Machine-learning estimates, not calculations

cubic diamond (C), pair made of a substitutional nitrogen impurity and an interstitial iron atom | estimated HSE06 | binding energy (positive if they attract) (N_C(+1) + Fe_i(+1) → N_C–Fe_i(+2)): -0.47 eV
w-AlN, pair made of an indium-for-aluminum substitution and a strontium-for-aluminum substitution | ML-HSE06 (remark: shallow levels aren't counted) | transition level above valence band (0/-1): 1.26 eV
monoclinic O2Zr (P2_1/c), pair made of a selenium-for-oxygen substitution and a silicon-for-zirconium substitution | ML-estimated HSE06 (remark: shallow levels aren't counted) | transition level above valence band (+2/0): 1.8 eV
TaN (P-6m2), O migration by the vacancy mechanism, WC-type, on Ta's site, paired with a vacancy of Ta | ML-r2SCAN | migration barrier: 4.22 eV
2H-MoS2 (P63/mmc), C on S's site next to Mg on Mo's site | ML-estimated HSE06 | binding energy (positive if they attract) (between neutral defects): 1.37 eV
tetragonal O2Ti (I4_1/amd), vacancy-assisted diffusion of substitutional fluorine on oxygen sites, anatase, q = +1 | ML-r2SCAN | migration barrier: 2.39 eV
cubic MgO (Fm-3m), pair made of a boron-for-magnesium substitution and a tin-for-magnesium substitution | surrogate HSE06 (remark: shallow levels aren't counted) | transition level above valence band (-1/-2): 6.29 eV
tetragonal O3SrTi, pair made of a strontium-on-oxygen antisite and an yttrium-for-strontium substitution | ML-predicted HSE06 (remark: shallow levels aren't counted) | transition level above valence band (+3/+1): 2.67 eV
α-Al2O3 (R-3c), pair made of a carbon-for-aluminum substitution and an iodine-for-oxygen substitution | ML-predicted HSE06 | binding energy (positive if they attract) (Fermi level at the valence band's top): 0.33 eV
cubic AlAs (F-43m), interstitial phosphorus (P_{i}) diffusion, zinc-blende, q = 0 | ML-predicted r2SCAN | migration barrier: 0.91 eV
cubic CSi (F-43m), vacancy-assisted diffusion of substitutional indium on carbon sites, 3C, q = -1 | ML-predicted HSE06 | migration barrier: 5.75 eV
zinc-blende SZn, pair made of a chlorine-for-sulfur substitution and an interstitial chromium atom | estimated HSE06 | binding energy (positive if they attract) (Cl_S(+1) + Cr_i(+1) → Cl_S–Cr_i(+2)): -0.4 eV
bixbyite In2O3, pair made of an arsenic-for-indium substitution and a barium-for-indium substitution | estimated HSE06 (remark: shallow levels aren't counted) | transition level above valence band (+2/+1): 0.33 eV
α-quartz O2Si, pair made of a beryllium-for-silicon substitution and an oxygen vacancy defect | ML-HSE06 (remark: shallow levels aren't counted) | transition level above valence band (+1/0): 1.7 eV
alpha-OSn (P4/nmm), pair made of a phosphorus-for-tin substitution and a silicon-for-tin substitution | surrogate HSE06 (remark: shallow levels aren't counted) | transition level above valence band (+1/-1): 0.55 eV
InGaZnO4 (P2/m), Ca on Zn's site next to Mg on In's site, an ordered alloy | ML-predicted HSE06 | binding energy (positive if they attract) (between neutral defects): 0.15 eV
beta-Ga2O3, pair made of a molybdenum-for-gallium substitution and a silicon-for-gallium substitution | estimated HSE06 | binding energy (positive if they attract) (Mo_Ga(+1) + Si_Ga(+1) → Mo_Ga–Si_Ga(+2)): -0.33 eV
YF3 (Pnma), Cr migration by the interstitial mechanism, orthorhombic, charge 0 | estimated r2SCAN | migration barrier: 0.84 eV
rhombohedral LaAlO3 (R-3c), interstitial F next to interstitial Fe | ML-HSE06 (remark: shallow levels aren't counted) | transition level below conduction band (0/-1): 1.19 eV
zinc-blende Si0.5Ge0.5 (F-43m), pair made of a zinc-for-germanium substitution and a germanium vacancy defect, an ordered alloy | estimated HSE06 | binding energy (positive if they attract) (Zn_Ge(-2) + v_Ge(-1) → Zn_Ge–v_Ge(-3)): 0.06 eV
hexagonal La2O3, pair made of a zinc-for-lanthanum substitution and an oxygen vacancy defect | ML-estimated HSE06 | binding energy (positive if they attract) (Zn_La(-1) + v_O(+1) → Zn_La–v_O(0)): 0.63 eV
zinc-blende GaSb (F-43m), pair made of an indium-for-gallium substitution and a manganese-for-gallium substitution | ML-predicted HSE06 | binding energy (positive if they attract) (between neutral defects): 0.04 eV
zinc-blende GaP (F-43m), pair made of a silver-for-gallium substitution and a selenium-for-phosphorus substitution | ML-HSE06 (remark: shallow levels aren't counted) | transition level above valence band (0/-1): 0.47 eV
CuAu-I ordered In0.5Ga0.5As, pair made of a silver-for-gallium substitution and a calcium-for-gallium substitution, an ordered alloy | ML-estimated HSE06 (remark: shallow levels aren't counted) | transition level below conduction band (-1/-2): 0.24 eV